Estimates for ideal, clean interfaces

We ran ML-estimated r²SCAN+rVV10 on the DyH2 (111)/ScB2 (10-11) interface and found that its work of interfacial separation is 1.96 J m⁻². When the MgAu (100)/Ag (110) interface is calculated with ML-estimated r²SCAN+rVV10, the work of interfacial separation is 2.11 J m⁻². We ran ML-estimated r²SCAN+rVV10 on the Al4C3 (0001)/Au2O3 (100) interface and found that its work of interfacial separation is 2.26 J m⁻². We ran ML-estimated r²SCAN+rVV10 on the Pd (111)/RbPrSe2 (10-14) interface (remark: this method failed a lab check: work of separation) and found that its work of interfacial separation is 1.48 J m⁻². We ran ML-estimated r²SCAN+rVV10 on CuZn (110) on tetragonal zirconia-structured HfO2 (001) (remark: this method failed a lab check: a work of adhesion's change between two substrates) and found that its work of separation (WoS) is 0.88 J m⁻². We ran ML-estimated r²SCAN+rVV10 on the TiO2 (110) (P42/mnm)/Tb2O2Te (101) interface and found that its work of interfacial separation is 1.26 J m⁻². We ran ML-estimated r²SCAN+rVV10 on the HoRh (110)/Ni3P (101) interface and found that its work of interfacial separation is 3.19 J m⁻². We ran ML-estimated r²SCAN+rVV10 on the LiAlSi (110)/AlGaAs2 (100) [zincblende (110)] interface and found that its work of interfacial separation is 2.01 J m⁻².